Machine-learning estimates (not first-principles results):

ScAl3 (space group Pm-3m) was studied in ML-DFT-r2SCAN, where its average linear thermal expansivity at T = 300 K equals 12.2 ×10⁻⁶ K⁻¹.
Within ML-r2SCAN+rVV10, amorphous Hf25.6Al5.1Ti3.4O65.8 (remark: a learned potential made the glass) is found to have a ρ of 8.27 g/cc.
Within ML-DFT-r2SCAN, KNbN2 (space group C2/m, no. 12) is found to have an electron band mass of 0.84 m₀.
Within ML-DFT-HSE06, weberite-type Nd3NbO7 (space group Cmcm, no. 63) is found to have a clamped-ion dielectric permittivity ε(∞) of 4.33.
CdInAlO4 (space group Imma, no. 74) was studied in ML-DFT-r2SCAN (remark: without LO-TO splitting), where its maximum zone-center phonon frequency (no LO-TO splitting) equals 682 cm⁻¹.
the interface between crystalline W3YN4 and amorphous Al2O3 was studied in ML-DFT-r2SCAN (remark: a learned potential made the glass), where its work of separation with slabs frozen at the interface geometry equals 1.62 J m-2.
Within ML-DFT-r2SCAN, Cs3Tl2Ag3F12 (space group P4mm, no. 99) is found to have a hole effective mass m_h* of 2.15 m₀.
A neutral vacant oxygen site (Va_{O}) in RaCeO3 (space group Imma, no. 74) (O-rich conditions) was studied in ML-DFT-r2SCAN, where its E_form equals 5.05 eV.
amorphous SiO2/HfO2 with an oxide layer of Y, at 3.6×10¹⁴ cations/cm² was studied in ML-DFT-r2SCAN (remark: a learned potential made the glass; this method failed a lab check; the HfO2 is largely crystalline), where its ΔV_th equals -0.389 V.
MoSi2 (110) [I4/mmm]/AlP (100) [F-43m] was studied in ML-r2SCAN+rVV10 with HSE06 band edges (remark: this method failed a lab check), where its n-SBH equals 0.99 eV.
InCu9Sn2 (space group P-4m2, no. 115) was studied in ML-r2SCAN, quasi-harmonic to first order, where its mean linear thermal expansion coefficient at 300 K from r2SCAN equals 19.3 ×10⁻⁶ K⁻¹.
Within ML-DFT-r2SCAN, RbNaInF5 (space group C2/c, no. 15) is found to have a hole effective mass m_h* of 14.1 m₀.
a Ta2Ni contact to GaN (10-10) was studied in ML-r2SCAN with HSE06 band edges (remark: this method failed a lab check), where its n-SBH equals 0.69 eV.
sodium chromate (space group Fddd, no. 70) was studied in ML-DFT-r2SCAN, where its average linear thermal expansivity at T = 300 K equals 24.4 ×10⁻⁶ K⁻¹.
amorphous Ti51Si30La19 oxide was studied in ML-r2SCAN with HSE06's shift (remark: a learned potential made the glass; this method failed a lab check), where its predicted E_g (Tauc) equals 4.35 eV.
Within an ML model of a learned potential, amorphous GeTeS (atomic ratio Ge:Te:S = 24:27:49) is found to have a ρ of 3.53 g/cc.
Within ML-DFT-r2SCAN, a dilute C solute in Nb (space group Im-3m) is found to have a dissolution energy from the elemental solute of 0.25 eV.
Within ML-DFT-HSE06, Ca2ZnGe2O7 (space group P-42_1m, no. 113) is found to have a clamped-ion dielectric permittivity ε(∞) of 2.94.
Within ML-r2SCAN with HSE06 band edges, LaC2 on InAlAs2(110) (remark: this method failed a lab check) is found to have an n-SBH of 0.28 eV.
SrSnO3 (010) [Pnma] with a Si (100) [Fd-3m] overlayer was studied in ML-r2SCAN+rVV10 with HSE06 band edges, where its band offset VBM(film) − VBM(substrate) equals 2.97 eV.
Within ML-DFT-r2SCAN, KYTl3AuSe2O8 (space group C2/m, no. 12) is found to have an electron band mass of 0.72 m₀.
CeCuSb (space group P63/mmc) was studied in ML-DFT-PBEsol, where its heat of formation equals -0.68 eV/atom.
The (100) surface of CuPb4S5 (space group I4/m) was studied in ML-r2SCAN+rVV10, where its surface formation energy equals 0.41 J m-2.
the β-Al0.5In0.25Ga1.25O3/β-Al1.25Ga0.75O3 interface on β-AlGaO3(001) was studied in an ML model of a dielectric-dependent hybrid + SOC (remark: this method failed a lab check), where its band offset VBM(first layer) − VBM(second layer) equals 0.33 eV.